Machine-learning estimates for materials that may not exist (not first-principles results)

In$_{0.1875}$Al$_{0.375}$Ga$_{0.4375}$As/In$_{0.5625}$Al$_{0.4375}$P interface, strained to Si$_{0.03125}$Ge$_{0.96875}$ (110) | ML-HSE06 with spin–orbit coupling (remark: this method failed a lab check) | conduction band lineup (In$_{0.5625}$Al$_{0.4375}$P measured from In$_{0.1875}$Al$_{0.375}$Ga$_{0.4375}$As): -0.07 eV
In$_{0.75}$Ga$_{0.25}$P/GaAs$_{0.5}$Sb$_{0.5}$ interface, strained to AlP$_{0.625}$Sb$_{0.375}$ (001) | ML-HSE06 with spin–orbit coupling (remark: this method failed a lab check) | conduction band lineup (GaAs$_{0.5}$Sb$_{0.5}$ measured from In$_{0.75}$Ga$_{0.25}$P): 0.20 eV
Zn0.0625Cd0.9375Te/Hg0.6875Cd0.3125Te on Cd0.125Mg0.875Te(001) | ML-HSE06 with spin–orbit coupling (remark: this method failed a lab check) | conduction band lineup (Hg$_{0.6875}$Cd$_{0.3125}$Te measured from Zn$_{0.0625}$Cd$_{0.9375}$Te): -0.86 eV
Al0.6875Ga0.3125As/Al0.5625Ga0.4375As on Si0.25Ge0.75(001) | ML-HSE06 with spin–orbit coupling (remark: this method failed a lab check) | conduction band lineup (Al$_{0.5625}$Ga$_{0.4375}$As measured from Al$_{0.6875}$Ga$_{0.3125}$As): 0.08 eV
Hg$_{0.3125}$Mg$_{0.6875}$S/Zn$_{0.6875}$Cd$_{0.3125}$Se$_{0.8125}$Te$_{0.1875}$ interface, strained to Ge (110) | ML-HSE06 with spin–orbit coupling (remark: this method failed a lab check) | conduction band lineup (Zn$_{0.6875}$Cd$_{0.3125}$Se$_{0.8125}$Te$_{0.1875}$ measured from Hg$_{0.3125}$Mg$_{0.6875}$S): 0.26 eV
In0.375Al0.25Ga0.375Sb/GaSb on InP(001) | ML-HSE06 with spin–orbit coupling (remark: this method failed a lab check) | conduction band lineup (GaSb measured from In$_{0.375}$Al$_{0.25}$Ga$_{0.375}$Sb): 0.11 eV
In$_{0.8125}$Ga$_{0.1875}$As/InAs$_{0.125}$P$_{0.875}$ interface, strained to InP (001) | ML-HSE06 with spin–orbit coupling (remark: this method failed a lab check) | conduction band lineup (InAs$_{0.125}$P$_{0.875}$ measured from In$_{0.8125}$Ga$_{0.1875}$As): 0.38 eV
In$_{0.1875}$Al$_{0.3125}$Ga$_{0.5}$N/GaN interface, strained to In$_{0.1875}$Al$_{0.8125}$N (10−10) | ML-HSE06 with spin–orbit coupling (remark: this method failed a lab check) | conduction band lineup (GaN measured from In$_{0.1875}$Al$_{0.3125}$Ga$_{0.5}$N): 0.17 eV
Si$_{0.28125}$Ge$_{0.71875}$/AlP interface, strained to Ge (110) | ML-HSE06 with spin–orbit coupling (remark: this method failed a lab check) | conduction band lineup (AlP measured from Si$_{0.28125}$Ge$_{0.71875}$): -0.24 eV
In$_{0.125}$Ga$_{0.875}$N/In$_{0.0625}$Al$_{0.5}$Ga$_{0.4375}$N interface, strained to GaN (0001) | ML-HSE06 with spin–orbit coupling (remark: this method failed a lab check) | conduction band lineup (In$_{0.0625}$Al$_{0.5}$Ga$_{0.4375}$N measured from In$_{0.125}$Ga$_{0.875}$N): 0.74 eV
In$_{0.5}$Ga$_{0.5}$As$_{0.9375}$P$_{0.0625}$/AlAs$_{0.75}$Sb$_{0.25}$ interface, strained to InP (001) | ML-HSE06 with spin–orbit coupling (remark: this method failed a lab check) | conduction band lineup (AlAs$_{0.75}$Sb$_{0.25}$ measured from In$_{0.5}$Ga$_{0.5}$As$_{0.9375}$P$_{0.0625}$): 0.67 eV
AlAs/In$_{0.125}$Ga$_{0.875}$As$_{0.875}$P$_{0.125}$ interface, strained to GaAs (001) | ML-HSE06 with spin–orbit coupling (remark: this method failed a lab check) | conduction band lineup (In$_{0.125}$Ga$_{0.875}$As$_{0.875}$P$_{0.125}$ measured from AlAs): -0.16 eV
Zn$_{0.5625}$Cd$_{0.4375}$S$_{0.75}$Te$_{0.25}$/AlAs interface, strained to Si$_{0.25}$Ge$_{0.75}$ (001) | ML-HSE06 with spin–orbit coupling (remark: this method failed a lab check) | conduction band lineup (AlAs measured from Zn$_{0.5625}$Cd$_{0.4375}$S$_{0.75}$Te$_{0.25}$): 0.45 eV
InAs$_{0.9375}$P$_{0.0625}$/In$_{0.3125}$Ga$_{0.6875}$As$_{0.9375}$P$_{0.0625}$ interface, strained to GaSb (001) | ML-HSE06 with spin–orbit coupling (remark: this method failed a lab check) | conduction band lineup (In$_{0.3125}$Ga$_{0.6875}$As$_{0.9375}$P$_{0.0625}$ measured from InAs$_{0.9375}$P$_{0.0625}$): 0.08 eV
GaAs$_{0.125}$P$_{0.625}$Sb$_{0.25}$/Al$_{0.375}$Ga$_{0.625}$P interface, strained to GaAs (110) | ML-HSE06 with spin–orbit coupling (remark: this method failed a lab check) | conduction band lineup (Al$_{0.375}$Ga$_{0.625}$P measured from GaAs$_{0.125}$P$_{0.625}$Sb$_{0.25}$): -0.21 eV
In$_{0.1875}$Al$_{0.8125}$As$_{0.8125}$Sb$_{0.1875}$/Al$_{0.0625}$Ga$_{0.9375}$As$_{0.75}$Sb$_{0.25}$ interface, strained to Al$_{0.3125}$Ga$_{0.6875}$As (001) | ML-HSE06 with spin–orbit coupling (remark: this method failed a lab check) | conduction band lineup (Al$_{0.0625}$Ga$_{0.9375}$As$_{0.75}$Sb$_{0.25}$ measured from In$_{0.1875}$Al$_{0.8125}$As$_{0.8125}$Sb$_{0.1875}$): -0.01 eV
ZnTe/In$_{0.9375}$Ga$_{0.0625}$As interface, strained to InP (110) | ML-HSE06 with spin–orbit coupling (remark: this method failed a lab check) | conduction band lineup (In$_{0.9375}$Ga$_{0.0625}$As measured from ZnTe): -1.46 eV
InAs0.625P0.375/Zn0.5Mg0.5Se on InP(001) | ML-HSE06 with spin–orbit coupling (remark: this method failed a lab check) | conduction band lineup (Zn$_{0.5}$Mg$_{0.5}$Se measured from InAs$_{0.625}$P$_{0.375}$): 0.83 eV
In$_{0.5625}$Al$_{0.4375}$As/In$_{0.125}$Al$_{0.5}$Ga$_{0.375}$As$_{0.625}$P$_{0.375}$ interface, strained to ZnS$_{0.5}$Te$_{0.5}$ (001) | ML-HSE06 with spin–orbit coupling (remark: this method failed a lab check) | conduction band lineup (In$_{0.125}$Al$_{0.5}$Ga$_{0.375}$As$_{0.625}$P$_{0.375}$ measured from In$_{0.5625}$Al$_{0.4375}$As): 0.25 eV
GaAs$_{0.6875}$P$_{0.3125}$/Si$_{0.96875}$Sn$_{0.03125}$ interface, strained to GaAs$_{0.875}$Sb$_{0.125}$ (001) | ML-HSE06 with spin–orbit coupling (remark: this method failed a lab check) | conduction band lineup (Si$_{0.96875}$Sn$_{0.03125}$ measured from GaAs$_{0.6875}$P$_{0.3125}$): -0.70 eV
In$_{0.125}$Al$_{0.875}$As/AlAs interface, strained to InP (110) | ML-HSE06 with spin–orbit coupling (remark: this method failed a lab check) | conduction band lineup (AlAs measured from In$_{0.125}$Al$_{0.875}$As): -0.05 eV
Mg$_{0.1875}$Zn$_{0.8125}$O/In$_{0.1875}$Ga$_{0.8125}$N interface, strained to In$_{0.125}$Ga$_{0.875}$N (0001) | ML-HSE06 with spin–orbit coupling (remark: this method failed a lab check) | conduction band lineup (In$_{0.1875}$Ga$_{0.8125}$N measured from Mg$_{0.1875}$Zn$_{0.8125}$O): -0.42 eV
Si$_{0.78125}$Ge$_{0.21875}$/Zn$_{0.9375}$Mg$_{0.0625}$Se interface, strained to Si$_{0.25}$Ge$_{0.75}$ (001) | ML-HSE06 with spin–orbit coupling (remark: this method failed a lab check) | conduction band lineup (Zn$_{0.9375}$Mg$_{0.0625}$Se measured from Si$_{0.78125}$Ge$_{0.21875}$): 0.45 eV
In$_{0.5625}$Ga$_{0.4375}$As$_{0.3125}$P$_{0.6875}$/In$_{0.9375}$Ga$_{0.0625}$P interface, strained to GaSb (001) | ML-HSE06 with spin–orbit coupling (remark: this method failed a lab check) | conduction band lineup (In$_{0.9375}$Ga$_{0.0625}$P measured from In$_{0.5625}$Ga$_{0.4375}$As$_{0.3125}$P$_{0.6875}$): 0.08 eV
AlAs0.25Sb0.75/In0.6875Al0.1875Ga0.125As0.8125Sb0.1875 on InP(001) | ML-HSE06 with spin–orbit coupling (remark: this method failed a lab check) | conduction band lineup (In$_{0.6875}$Al$_{0.1875}$Ga$_{0.125}$As$_{0.8125}$Sb$_{0.1875}$ measured from AlAs$_{0.25}$Sb$_{0.75}$): -0.74 eV
Si$_{0.09375}$Ge$_{0.90625}$/GaP$_{0.75}$Sb$_{0.25}$ interface, strained to GaAs (001) | ML-HSE06 with spin–orbit coupling (remark: this method failed a lab check) | conduction band lineup (GaP$_{0.75}$Sb$_{0.25}$ measured from Si$_{0.09375}$Ge$_{0.90625}$): 0.20 eV
GaP/In0.1875Al0.4375Ga0.375N on GaN(10−10) | ML-HSE06 with spin–orbit coupling (remark: this method failed a lab check) | conduction band lineup (In$_{0.1875}$Al$_{0.4375}$Ga$_{0.375}$N measured from GaP): -0.02 eV
Al$_{0.0625}$Ga$_{0.9375}$As/AlAs interface, strained to Si$_{0.375}$Ge$_{0.625}$ (001) | ML-HSE06 with spin–orbit coupling (remark: this method failed a lab check) | conduction band lineup (AlAs measured from Al$_{0.0625}$Ga$_{0.9375}$As): -0.04 eV
In$_{0.0625}$Al$_{0.9375}$As$_{0.5625}$P$_{0.4375}$/In$_{0.0625}$Ga$_{0.9375}$As$_{0.6875}$P$_{0.3125}$ interface, strained to GaAs (001) | ML-HSE06 with spin–orbit coupling (remark: this method failed a lab check) | conduction band lineup (In$_{0.0625}$Ga$_{0.9375}$As$_{0.6875}$P$_{0.3125}$ measured from In$_{0.0625}$Al$_{0.9375}$As$_{0.5625}$P$_{0.4375}$): 0.12 eV
Al$_{0.5625}$Ga$_{0.4375}$As/Si$_{0.125}$Ge$_{0.875}$ interface, strained to GaP (001) | ML-HSE06 with spin–orbit coupling (remark: this method failed a lab check) | conduction band lineup (Si$_{0.125}$Ge$_{0.875}$ measured from Al$_{0.5625}$Ga$_{0.4375}$As): 0.00 eV
GaAs$_{0.25}$Sb$_{0.75}$/AlAs$_{0.5}$Sb$_{0.5}$ interface, strained to InP (110) | ML-HSE06 with spin–orbit coupling (remark: this method failed a lab check) | conduction band lineup (AlAs$_{0.5}$Sb$_{0.5}$ measured from GaAs$_{0.25}$Sb$_{0.75}$): 0.12 eV
Al$_{0.5}$Ga$_{0.5}$As$_{0.125}$P$_{0.875}$/Al$_{0.875}$Ga$_{0.125}$As$_{0.9375}$Sb$_{0.0625}$ interface, strained to GaAs (001) | ML-HSE06 with spin–orbit coupling (remark: this method failed a lab check) | conduction band lineup (Al$_{0.875}$Ga$_{0.125}$As$_{0.9375}$Sb$_{0.0625}$ measured from Al$_{0.5}$Ga$_{0.5}$As$_{0.125}$P$_{0.875}$): 0.20 eV